ML-DFT-r2SCAN predicts that F$_7$Fe$_3$Li$_3$O (No. 9) has a m$_e$* of 0.98 m_e.
ML-DFT-HSE06 predicts that SrLaMnN4 (P21/m) has a predicted band gap of 2.24 eV.
ML-DFT-r2SCAN gives a-Si$_{28}$Ta$_{4.5}$B$_{2.6}$La$_{2.2}$O$_{38.8}$N$_{23.8}$ (remark: a learned potential made the glass) a static dielectric constant of 7.9.
ML-DFT-r2SCAN predicts that Ti2W5Fe6 (R-3m) has a formation energy from the elements of 0.03 eV per atom.
ML-DFT-r2SCAN gives MgGe2Bi2Se5S2 (C2) a high-frequency dielectric constant of 9.1.
ML-DFT-r2SCAN predicts that YCoO3 (Pnma) (remark: without LO-TO splitting) has a highest-frequency Γ mode without LO–TO splitting of 665 cm⁻¹.
an ML model of the study of adsorption in HSE06+D4 (starting from r2SCAN's structures) predicts that the (150) surface of Ge$_2$S$_2$Se (No. 36) has an energy change on hydrogen adsorption using the HSE06 hybrid functional with Grimme's D4 dispersion of 0.05 eV.
ML-DFT-r2SCAN gives a-Si$_{17.2}$La$_{9.9}$Al$_{9.5}$O$_{63.4}$ (remark: a learned potential made the glass) a predicted band gap including tail states of 4.41 eV.
ML-DFT-r2SCAN predicts that the Co_P + P_Co antisite pair in CoP (No. 194) (charge: 0) has an energy required to interchange two atoms on nearby lattice sites of 4.45 eV.
ML-DFT-r2SCAN predicts that the (210) surface of BeO$_6$SiY$_2$ (No. 225) has an IP of 5.98 eV.
ML-DFT-r2SCAN gives the (10$\bar{1}$0) surface of BaCF$_2$MgO$_3$ (No. 176) (from the bulk band edges) an IP of 6.53 eV.
ML-r2SCAN+rVV10 with HSE06 band edges gives the indium arsenide (110)/orthorhombic perovskite barium titanate (100) heterojunction a ΔE$_v$ (InAs relative to BaTiO$_3$) of 2.62 eV.
ML-r2SCAN with HSE06's shift predicts that a-Si$_{24.3}$La$_{10.9}$O$_{64.9}$ (remark: a learned potential made the glass; this method failed a lab check) has a predicted Tauc optical gap of 6.53 eV.
ML-r2SCAN+rVV10 predicts that boron phosphide (110)/barium aluminate (10$\bar{1}$0), fit 2 (remark: this method failed a lab check) has a work of separation W$_{sep}$ of 1.53 J m⁻².
ML-r2SCAN+rVV10 with HSE06 band edges gives Pt(001) on LaInO3(010) (orthorhombic perovskite structure) a Φ$_{Bn}$ of 2.39 eV.
ML-DFT-HSE06 predicts that Au$_5$MoP$_4$ (No. 2) has a predicted band gap of 0.00 eV.
ML-DFT-HSE06 gives Be$_2$F$_7$H$_4$Li$_2$N (No. 62) a high-frequency dielectric constant of 1.86.
ML-HSE06 on a learned potential's paths gives Ag migration by the vacancy mechanism in Ag2CdGeS4 (Pmn21) (charge: 1, path: the easiest) an E$_m$ of 0.60 eV.
ML-DFT-r2SCAN gives Al$_4$Cu$_3$O$_9$ (No. 15) a m$_e$* of 10.0 m_e.
ML-DFT-r2SCAN predicts that NiPt4In5 (P4/mmm) has a shear modulus of 33.8 GPa.
ML-r2SCAN+rVV10 gives the (11$\bar{2}$3) surface of Ag$_2$Br$_6$Re (No. 162) a surface energy γ of 0.23 J m⁻².
ML-r2SCAN+rVV10 with HSE06 band edges gives cerium(001) on top of thorium dioxide (110) a Φ$_{Bn}$ of 1.63 eV.
ML-DFT-r2SCAN predicts that CsScSe$_2$ (No. 166) (300 K) has a κ$_{lat}$ without phonon-isotope scattering of 2.83 W/(m·K).
ML-DFT-r2SCAN gives CsGa$_4$Sr$_4$ (No. 87) a K$_0$ of 21.7 GPa.
ML-DFT-r2SCAN predicts that the (0001) surface of FeCuZn (P63/mmc) has a surface energy γ of 1.60 J m⁻².
ML-r2SCAN+rVV10 gives a-Si:H (42 at.% H, mass density 2.053 g cm⁻³) (remark: a learned potential made the glass) a formation energy relative to the pure elements of 0.21 eV per atom.
ML-DD-RSH-CAM gives a Li-for-Ca substitution in CaMg$_3$N$_4$Sn (No. 2) (remark: further charges may be stable) a (0/-1) acceptor level above the valence band of 0.96 eV.
ML-r2SCAN+rVV10 predicts that the (100) surface of Ag$_5$Se$_8$ (No. 216) has a work function of 5.42 eV.
ML-DFT-r2SCAN predicts that Ca4InCo2GeOs2 (C2/c) has a formation energy from the elements of -0.18 eV per atom.
ML-r2SCAN+rVV10 predicts that the (40$\bar{1}$) surface of AsN$_2$Se$_2$ (No. 12) has a surface energy γ of 0.16 J m⁻².
ML-DFT-HSE06 predicts that a Pr-for-Ni substitution in Al$_3$NbNi$_3$O$_{14}$Si$_2$ (No. 150) (remark: further charges may be stable; 4f levels left out) has a (+1/0) donor level above the valence band of 3.78 eV.
ML-r2SCAN+rVV10 predicts that AgMg(110) on Li2SiO3(100) (lithium metasilicate structure) (remark: this method failed a lab check) has a work of separation W$_{sep}$ of 0.47 J m⁻².